Learned estimates of DFT results for materials that may not exist (not first-principles results).

* P-3m1 CaO2H2(0001) on Fd-3m ZnGa2O4(111): ML-r2SCAN+rVV10 with HSE06 band edges E$_{v}$(film) - E$_{v}$(substrate) -1.73 eV
* FeF$_{2}$(110)/AlGaAs$_{2}$(100) [zincblende (110)] heterointerface: ML-r2SCAN+rVV10 with HSE06 band edges E$_{v}$(film) - E$_{v}$(substrate) -1.03 eV
* P63/mmc Sc2O2S(0001) on R-3m CsScSe2(0001): ML-r2SCAN+rVV10 with HSE06 band edges E$_{v}$(film) - E$_{v}$(substrate) -3.10 eV
* Fd-3m Si(110) on P4/nmm SnO(001): ML-r2SCAN+rVV10 with HSE06 band edges E$_{v}$(film) - E$_{v}$(substrate) -0.22 eV
* MgH$_{2}$(110)/SrS(100) heterointerface, coincidence cell 2: ML-r2SCAN+rVV10 with HSE06 band edges E$_{v}$(film) - E$_{v}$(substrate) -1.13 eV
* CaF$_{2}$(110)/Ca$_{2}$GeO$_{4}$(100) heterointerface: ML-r2SCAN+rVV10 with HSE06 band edges E$_{v}$(film) - E$_{v}$(substrate) -2.56 eV
* PbO(100)/rhombohedral InSe(0001) heterointerface: ML-r2SCAN+rVV10 with HSE06 band edges E$_{v}$(film) - E$_{v}$(substrate) 0.04 eV
* R-3 CaSnO3(10-14) on Immm CsO(010): ML-r2SCAN+rVV10 with HSE06 band edges E$_{v}$(film) - E$_{v}$(substrate) -2.92 eV
* P-3m1 MgI2(0001) on Fm-3m CaF2(111): ML-r2SCAN+rVV10 with HSE06 band edges E$_{v}$(film) - E$_{v}$(substrate) 2.89 eV
* LiF(100)/Ca$_{5}$P$_{3}$O$_{12}$F(0001) heterointerface: ML-r2SCAN+rVV10 with HSE06 band edges E$_{v}$(film) - E$_{v}$(substrate) -2.16 eV
* RbCl(100)/rhombohedral LaAlO$_{3}$(01-12) heterointerface: ML-r2SCAN+rVV10 with HSE06 band edges E$_{v}$(film) - E$_{v}$(substrate) -1.81 eV
* InSe(0001) (P6$_{3}$/mmc)/K$_{2}$PdCl$_{6}$(111) heterointerface: ML-r2SCAN+rVV10 with HSE06 band edges E$_{v}$(film) - E$_{v}$(substrate) 1.75 eV
* cubic ZrO$_{2}$(110)/InSb(110) heterointerface: ML-r2SCAN+rVV10 with HSE06 band edges E$_{v}$(film) - E$_{v}$(substrate) -3.36 eV
* hexagonal MoS$_{2}$(0001)/Pb$_{2}$ZrTiO$_{6}$(110) [perovskite (100)] heterointerface: ML-r2SCAN+rVV10 with HSE06 band edges E$_{v}$(film) - E$_{v}$(substrate) 0.05 eV
* ZnSb$_{2}$O$_{6}$(100)/Si(110) heterointerface, coincidence cell 4: ML-r2SCAN+rVV10 with HSE06 band edges E$_{v}$(film) - E$_{v}$(substrate) -2.86 eV
* Mg$_{3}$NF$_{3}$(100)/ZnO(10-10) heterointerface: ML-r2SCAN+rVV10 with HSE06 band edges E$_{v}$(film) - E$_{v}$(substrate) 0.00 eV
* V$_{2}$O$_{5}$(001)/MgH$_{2}$(110) heterointerface: ML-r2SCAN+rVV10 with HSE06 band edges E$_{v}$(film) - E$_{v}$(substrate) -1.00 eV
* F-43m InP(110) on I4/mcm SrS2(112), fit 2: ML-r2SCAN+rVV10 with HSE06 band edges E$_{v}$(film) - E$_{v}$(substrate) 0.01 eV
* KF(100)/ZnSiN$_{2}$(100) heterointerface: ML-r2SCAN+rVV10 with HSE06 band edges E$_{v}$(film) - E$_{v}$(substrate) -3.91 eV
* CsCl(110)/orthorhombic perovskite BaTiO$_{3}$(010) heterointerface, coincidence cell 3: ML-r2SCAN+rVV10 with HSE06 band edges E$_{v}$(film) - E$_{v}$(substrate) -0.88 eV
* Ag$_{2}$BaSnS$_{4}$(001)/CaCd$_{2}$Sb$_{2}$(0001) heterointerface: ML-r2SCAN+rVV10 with HSE06 band edges E$_{v}$(film) - E$_{v}$(substrate) -0.89 eV
* P41212 TeO2(100) on Pbcn MgNb2O6(110): ML-r2SCAN+rVV10 with HSE06 band edges E$_{v}$(film) - E$_{v}$(substrate) 1.08 eV
* F-43m InP(110) on P21/m HfSe3(001): ML-r2SCAN+rVV10 with HSE06 band edges E$_{v}$(film) - E$_{v}$(substrate) 0.19 eV
* AlN(10-10)/cubic CsPbBr$_{3}$(110) heterointerface: ML-r2SCAN+rVV10 with HSE06 band edges E$_{v}$(film) - E$_{v}$(substrate) -1.94 eV